# Neural-network predictions for known or invented materials (not first-principles results)

formula	symmetry	case	theory	remark	result
Zr2Ga/Ge (111) interface	-	-	ML-r2SCAN meta-GGA	-	interfacial energy σ -0.25 J/m²
body-centered tetragonal indium metal	-	Mo as a dilute alloying solute	ML-r2SCAN meta-GGA	-	ΔH_sol (elemental solute reference) 2.15 eV
GeSiSe4	I-4	temperature: 300	ML-r2SCAN+rVV10	-	mean κ_lat at 300 K with no phonon–isotope scattering (r2SCAN phonon BTE) 5.0 W/(m·K)
ω-titanium	-	Mg as a dilute alloying solute	ML-r2SCAN meta-GGA	-	ΔH_sol (elemental solute reference) 0.72 eV
Cu1 Pt1 Sb1 Se3	P212121, orthorhombic	-	ML-TASK	-	predicted band gap 0.70 eV
Re3Au on an amorphous HfO2 substrate	-	-	ML-r2SCAN meta-GGA	a learned potential made the glass	unrelaxed work of separation 1.20 J/m²
TiTe2 (0001) [P-3m1]/KH (110) [Fm-3m], fit 4	-	-	ML-r2SCAN+rVV10 with HSE06 band edges	this method failed a lab check	n-SBH 3.85 eV
Ga6Se22Si27Te45 glass	-	-	ML-r2SCAN+D3	a learned potential made the glass	ΔE_form -0.14 eV per atom
Co1 Cu1 Zr1	P-62m, hexagonal	neutral vacancy on the zirconium sublattice, Zr-rich chemical potentials	ML-r2SCAN meta-GGA	-	E_f 3.40 eV
RuSnSe	P213	-	ML-r2SCAN meta-GGA	-	formation energy per atom -0.27 eV per atom
Ca1 Cl4 Zn1 (010) surface	Pnna, orthorhombic	-	ML-r2SCAN meta-GGA	-	valence band maximum below the vacuum level 7.98 eV
C48P52 glass (mass density 2.430 g cm⁻³)	-	-	ML-r2SCAN+rVV10	a learned potential made the glass	per-atom formation energy 0.28 eV per atom
K1 Se2 Si1	P2/c, monoclinic	-	ML-r2SCAN+rVV10	-	G-modulus 10.6 GPa
Si–N–H glass (57 at.% Si, 13 at.% N and 30 at.% H, mass density 1.898 g cm⁻³)	-	-	ML-r2SCAN meta-GGA	a learned potential made the glass	static dielectric constant ε_0 9.4
CaZn(CO3)2	R-3	N on O's site	ML-r2SCAN with HSE06 band edges	further charges may be stable	charge-state transition level (+/0) referenced to the VBM 0.83 eV
stack with a mixed oxide of tungsten (50%) and zirconium (50%) between amorphous SiO2 and amorphous HfO2 at a coverage of 3.6×10¹⁴ cations/cm²	-	-	ML-r2SCAN meta-GGA	a learned potential made the glass; this method failed a lab check; the HfO2 is largely crystalline	threshold voltage shift -0.150 V
amorphous Co72Hf15Al13 oxide	-	-	ML-r2SCAN meta-GGA	a learned potential made the glass	static dielectric constant ε_0 14.0
Ba3 Li2 O9 Si1	C2, monoclinic	-	ML-r2SCAN+U	without LO-TO splitting	maximum zone-center phonon frequency (no LO-TO splitting) 1017 cm^-1
Bi on GaSb(110)	-	-	ML-r2SCAN meta-GGA	-	interfacial energy σ 0.46 J/m²
Be1 Bi6 K12 Mg2	R-3m, rhombohedral	-	ML-HSE06 hybrid DFT	-	predicted band gap 0.92 eV
amorphous Ge11As7Se53Te29	-	-	ML-r2SCAN with HSE06's shift	a learned potential made the glass; this method failed a lab check	predicted band gap energy by the Tauc method 1.09 eV
Bi1 Cu3 O6	C2/m, monoclinic	-	ML-HSE06 hybrid DFT	-	predicted band gap 1.41 eV
Ba2RuS4	I4/mmm	(001) surface	ML-r2SCAN meta-GGA	-	WF 3.42 eV
In0.1875Ga0.8125As/In0.875Ga0.125As0.9375P0.0625 on GaAs(001)	-	-	ML-HSE06 + SOC	this method failed a lab check	conduction-band offset (second layer minus the first layer) -0.35 eV